{"formula": "Na₆NiBr₈", "sg": "Fm3̄m", "xc": "ML-r2SCAN+U shifted to the HSE06 gap", "E_onset (direct absorption, α = 1/μm) [eV]": 4.22}
{"formula": "MnTi₂O₆", "sg": "P3̄1m", "xc": "ML-r2SCAN+rVV10 shifted to the HSE06 gap", "E_onset (direct absorption, α = 1/μm) [eV]": 2.87}
{"formula": "NpMnGe₃I₈Br₄", "sg": "P4̄", "xc": "ML-r2SCAN+rVV10 shifted to the HSE06 gap", "E_onset (direct absorption, α = 1/μm) [eV]": 2.51}
{"formula": "AsTeSe", "sg": "C2/m", "xc": "ML-r2SCAN shifted to the HSE06 gap with spin–orbit coupling", "E_onset (direct absorption, α = 1/μm) [eV]": 0.63}
{"formula": "Rb₃Fe₂Br₉", "sg": "P3̄m1", "xc": "ML-r2SCAN+U+rVV10 shifted to the HSE06 gap", "E_onset (direct absorption, α = 1/μm) [eV]": 2.29}
{"formula": "Cs2TlI3", "sg": "Pmc21", "xc": "ML-r2SCAN shifted to the HSE06 gap with spin–orbit coupling", "E_onset (direct absorption, α = 1/μm) [eV]": 3.48}
{"formula": "Ge₁₂H₁₂Re₄O₂", "sg": "C2/c", "xc": "ML-r2SCAN+rVV10 shifted to the HSE06 gap", "E_onset (direct absorption, α = 1/μm) [eV]": 2.14}
{"formula": "Na₂GeMoO₆", "sg": "P3̄1c", "xc": "ML-r2SCAN shifted to the HSE06 gap", "E_onset (direct absorption, α = 1/μm) [eV]": 3.90}
{"formula": "C₈H₁₁F₂O₂PPd", "sg": "P1̄", "xc": "ML-r2SCAN+rVV10 shifted to the HSE06 gap", "E_onset (direct absorption, α = 1/μm) [eV]": 4.02}
{"formula": "MgCrF₅", "sg": "P3m1", "xc": "ML-r2SCAN+U shifted to the HSE06 gap", "E_onset (direct absorption, α = 1/μm) [eV]": 5.72}
{"formula": "AgReF6", "sg": "R-3", "xc": "ML-r2SCAN+U shifted to the HSE06 gap", "E_onset (direct absorption, α = 1/μm) [eV]": 1.59}
{"formula": "Hg₃HfSe₂Br₆", "sg": "P2₁/c", "xc": "ML-r2SCAN+rVV10 shifted to the HSE06 gap", "E_onset (direct absorption, α = 1/μm) [eV]": 3.56}
{"formula": "AgF₅", "sg": "C2/c", "xc": "ML-r2SCAN+rVV10 shifted to the HSE06 gap", "E_onset (direct absorption, α = 1/μm) [eV]": 2.41}
{"formula": "Dy₂MoO₆", "sg": "P2/c", "xc": "ML-r2SCAN shifted to the HSE06 gap", "E_onset (direct absorption, α = 1/μm) [eV]": 4.00}
{"formula": "Li4CuVO6", "sg": "C2", "xc": "ML-r2SCAN shifted to the HSE06 gap", "E_onset (direct absorption, α = 1/μm) [eV]": 2.83}
{"formula": "Ga₄V₂O₉", "sg": "C2/m", "xc": "ML-r2SCAN+U shifted to the HSE06 gap", "E_onset (direct absorption, α = 1/μm) [eV]": 3.18}
{"formula": "K₂Rb₃H₅", "sg": "C2/m", "xc": "ML-r2SCAN+rVV10 shifted to the HSE06 gap", "E_onset (direct absorption, α = 1/μm) [eV]": 4.11}
{"formula": "K₄ScVCdF₁₁", "sg": "P1̄", "xc": "ML-r2SCAN+U shifted to the HSE06 gap", "E_onset (direct absorption, α = 1/μm) [eV]": 4.13}
{"formula": "Mg₃AsH₃", "sg": "Cmc2₁", "xc": "ML-r2SCAN shifted to the HSE06 gap", "E_onset (direct absorption, α = 1/μm) [eV]": 3.31}
{"formula": "Cs₂Li₂AcSe₄", "sg": "C2/m", "xc": "ML-r2SCAN+rVV10 shifted to the HSE06 gap", "E_onset (direct absorption, α = 1/μm) [eV]": 2.54}
{"formula": "SnTe4S2Cl2", "sg": "Cm", "xc": "ML-r2SCAN+rVV10 shifted to the HSE06 gap", "E_onset (direct absorption, α = 1/μm) [eV]": 1.33}
{"formula": "Na₂ThF₆", "sg": "P6̄2m", "xc": "ML-r2SCAN shifted to the HSE06 gap", "E_onset (direct absorption, α = 1/μm) [eV]": 9.16}
{"formula": "Cs₇KCo₄Pd₈Se₁₆", "sg": "Fmmm", "xc": "ML-r2SCAN+rVV10 shifted to the HSE06 gap", "E_onset (direct absorption, α = 1/μm) [eV]": 1.79}
{"formula": "Na₃Hf₄Zr₂Cu₉O₁₈", "sg": "P6₃/mcm", "xc": "ML-r2SCAN shifted to the HSE06 gap with spin–orbit coupling", "E_onset (direct absorption, α = 1/μm) [eV]": 3.41}